Output of a DFT surrogate (not calculations).

Task: estimate the ML-r2SCAN result for the (112) surface of Ca2Si in I4/mcm.
Answer: E_surf 0.72 J/m^2

Q: What does ML-r2SCAN+rVV10 give for the (0001) surface plane of CuCs5P2 in P63/mmc?
A: The E_surf is 0.20 J/m^2.

Task: estimate the ML-r2SCAN result for the (110) surface plane of AlPtRuSc in F-43m.
Answer: E_surf 2.08 J/m^2

Q: What does ML-r2SCAN give for the (10-11) surface plane of Zn9Sc11Mg4 in P312?
A: The E_surf is 1.35 J/m^2.

Task: estimate the ML-r2SCAN result for the (010) surface plane of GaLiSe2 in Pca21.
Answer: E_surf 0.37 J/m^2

Task: estimate the ML-r2SCAN result for the (101) surface of AlPSe2S2 in P222.
Answer: E_surf 0.13 J/m^2

Q: What does ML-r2SCAN give for the (211) surface plane of Mn3Lu in Pm-3m?
A: The E_surf is 1.44 J/m^2.

Q: What does ML-r2SCAN give for the (201) surface plane of La4Sr3O9 in Cc?
A: The E_surf is 0.94 J/m^2.

Q: What does ML-r2SCAN give for the (111) surface plane of AgPt3 in Pm-3m?
A: The E_surf is 1.45 J/m^2.

Q: What does ML-r2SCAN give for the (010) surface of Cs2MgGeO4 in Pc?
A: The E_surf is 0.50 J/m^2.

Task: estimate the ML-r2SCAN result for the (11-20) surface of ScZnCu3MoPd5 in R3m.
Answer: E_surf 1.66 J/m^2

Task: estimate the ML-r2SCAN result for the (10-11) surface of YNb6Sn6 in P6/mmm.
Answer: E_surf 1.58 J/m^2

Task: estimate the ML-r2SCAN result for the (211) surface plane of Pt8Zn8Nb15Si in F-43m.
Answer: E_surf 2.24 J/m^2

Task: estimate the ML-r2SCAN result for the (010) surface plane of Nb2Ba2O7 in P-1.
Answer: E_surf 0.45 J/m^2

Q: What does ML-r2SCAN give for the (010) surface plane of Al2InScO6 in Cm?
A: The E_surf is 1.72 J/m^2.

Q: What does ML-r2SCAN give for the (112) surface plane of Mg7Pt4La3 in C2/m?
A: The E_surf is 0.96 J/m^2.

Task: estimate the ML-r2SCAN result for the (100) surface of KGd2Te3 in Immm.
Answer: E_surf 0.36 J/m^2

Task: estimate the ML-r2SCAN result for the (11-20) surface plane of Zr3MgSi4 in R-3m.
Answer: E_surf 1.32 J/m^2

Q: What does ML-r2SCAN give for the (001) surface of Fe4Zn3Si in P4/mmm?
A: The E_surf is 1.65 J/m^2.

Q: What does ML-r2SCAN+rVV10 give for the (0001) surface of RbLiPt3Se4 in P6/mmm?
A: The E_surf is 0.24 J/m^2.

Task: estimate the ML-r2SCAN result for the (0001) surface plane of Zr4KN5 in R-3m.
Answer: E_surf 0.54 J/m^2

Task: estimate the ML-r2SCAN result for the (010) surface plane of Sr3As in Cmcm.
Answer: E_surf 0.36 J/m^2

Q: What does ML-r2SCAN give for the (0001) surface of SnZn3S4 in R3m?
A: The E_surf is 0.27 J/m^2.

Task: estimate the ML-r2SCAN result for the (010) surface plane of OsTiSr4O8 in Cmmm.
Answer: E_surf 0.80 J/m^2